In0.1875Al0.375Ga0.4375N/In0.0625Al0.875Ga0.0625N on AlN(0001) by ML-HSE06+SOC (remark: this method failed a lab check) => conduction band offset (In0.0625Al0.875Ga0.0625N relative to In0.1875Al0.375Ga0.4375N) 1.08 eV
SnCs2As2 (space group Ibam, no. 72) by ML-r²SCAN and r²SCAN+rVV10 => ε(0) 10.4
CaGdAgF6 (space group R-3) by ML-hybrid DFT (HSE06) => predicted electronic band gap 5.24 eV
single-layer ZrSe3 in contact with Os (0001) by ML-r²SCAN+rVV10 => unrelaxed separation energy per unit area 2.15 J m⁻²
rhombohedral B6As (10-11) covered by trigonal Pr2O3 (01-11), lattice match 2 by ML-r²SCAN+rVV10 (remark: this method failed a lab check) => work of separation 1.81 J m⁻²
SiBr4 (silicon tetrabromide) (space group C2/c, no. 15) by ML-r²SCAN+rVV10 => electron effective mass 0.86 m_0
CrNiSb2 (space group P-3m1) by ML-r²SCAN, quasi-harmonic to first order => r²SCAN orientation-averaged coefficient of linear thermal expansion at 300 K 13.0 ×10⁻⁶ K⁻¹
Al3Cu2Ca (space group P6/mmm, no. 191) by ML-DFT (PBEsol) => intrinsic resistivity at 300 K 8.7 μΩ-cm
CdAg2GeS4 (space group I-42m, no. 121), B at the Ge position, defect formation energy minimized over growth conditions by ML-r²SCAN+rVV10 with HSE06 band edges (remark: further charges may be stable) => defect formation energy at mid-gap 0.70 eV
OsGa2TiFr3O9 (space group Pm, no. 6) by ML-DFT (r2SCAN) => ion-clamped dielectric constant 4.13
Pd3PrB (211) surface (space group Pm-3m, no. 221) by ML-DFT (r2SCAN) => workfunction 3.61 eV
YGa2/Ge (111) interface by ML-r²SCAN with HSE06 band edges (remark: this method failed a lab check) => n-SBH 0.38 eV
interface of Bi0.5La0.5LuO3 with Pb0.5Sr0.5ZrO3 grown on SrZr0.75Sn0.25O3(001) by an ML model of a dielectric-dependent hybrid+SOC (remark: this method failed a lab check) => conduction band offset (Sr0.5Pb0.5ZrO3 relative to La0.5Bi0.5LuO3) 0.41 eV
HfMg2O4 (space group C2/m, no. 12), Mg-on-Hf antisite defect, defect formation energy minimized over growth conditions by ML-r²SCAN with HSE06 band edges (remark: further charges may be stable) => defect formation energy at mid-gap 1.21 eV
amorphous SiO2/HfO2 with an oxide layer of 75% Ga and 25% In by ML-DFT (r2SCAN) (remark: a learned potential made the glass; this method failed a lab check; the HfO2 is largely crystalline) => gate threshold voltage shift 0.047 V
4H SiC (10-10) with an α-Ta (100) overlayer, lattice match 3 by ML-r²SCAN+rVV10 with HSE06 band edges (remark: this method failed a lab check) => n-SBH 1.43 eV
SO3 (space group P4/nmm) by ML-DFT (r2SCAN) => enthalpy of formation -1.03 eV atom⁻¹
Cs2BrCl5 (010) surface (space group P21/m, no. 11) by ML-DFT (r2SCAN) => valence band maximum below the vacuum level 6.52 eV
Al2Ba3F12 (space group P4/mbm, no. 127) by ML-DFT (r2SCAN) => enthalpy of formation -3.92 eV atom⁻¹
Ca3Ir2P3 (space group Cmcm), (001) surface by ML-DFT (r2SCAN) => γ_surf 0.87 J m⁻²
Ta0.89Lu0.11O0.84N1.03 glass by ML-r²SCAN+rVV10 (remark: a learned potential made the glass) => mass density (ρ) 9.20 g cm⁻³
interface of Al0.75Ga0.25As0.5625P0.4375 with ZnSe0.75S0.25 grown on GaP0.6875Sb0.3125(001) by ML-HSE06+SOC (remark: this method failed a lab check) => valence band offset (Al0.75Ga0.25As0.5625P0.4375 relative to ZnS0.25Se0.75) 0.50 eV
Ta2Co/GaN (000-1) interface by ML-r²SCAN with HSE06 band edges (remark: this method failed a lab check) => n-SBH 0.81 eV
PtSb (space group P63/mmc) by ML-r²SCAN, quasi-harmonic to first order => r²SCAN orientation-averaged coefficient of linear thermal expansion at 300 K 11.7 ×10⁻⁶ K⁻¹
Sn3SrZr5 (space group P63/mcm, no. 193), strontium–tin anti-site defect pair, charge: 0 by ML-DFT (r2SCAN) => formation energy of a close antisite pair 2.83 eV
Ir3Al9Sr8Ba32 (space group P-3, no. 147), neutral vacant Ir site, in the iridium-rich limit by ML-DFT (r2SCAN) => formation enthalpy 1.02 eV
Er2Y6Se9S3 (01-18) surface (space group R-3m, no. 166) by ML-r²SCAN+rVV10 => γ_surf 0.67 J m⁻²
Nb2LaAcO8 (space group R3, no. 146), neutral vacant Ac site, in the actinium-rich limit by ML-DFT (r2SCAN) => formation enthalpy 13.81 eV
GaBr3 (gallium tribromide) (space group C2/m, no. 12) by ML-r²SCAN and r²SCAN+rVV10 => ε(0) 5.45
Pt3Sn (111) in contact with SrF2 (111) by ML-r²SCAN+rVV10 with HSE06 band edges => n-SBH 4.11 eV
SmBO3 (space group Pnma) by ML-r²SCAN+rVV10 => B_0 138 GPa
CsLa2PTe2 (space group P-3m1) by ML-r²SCAN+rVV10 => enthalpy of formation -1.74 eV atom⁻¹